# Approximate values from a learned model for possibly hypothetical materials (not calculations)

ML-r2SCAN gives Ba2AlGa2BO8 [R3m, #160] a static dielectric constant of 10.5.
ML-r2SCAN predicts that the (0001) surface of Ga4V2O11 [R32] (from the bulk band edges) has an ionization energy of 8.70 eV.
ML-r2SCAN gives Zr3Rh2Ga3 [P63/mcm] a shear modulus of 66 GPa.
ML-r²SCAN with HSE06's shift gives glassy Ba-doped La2O3 (13 cation % Ba) (remark: a learned potential made the glass; this method failed a lab check) an estimated Tauc gap of 4.70 eV.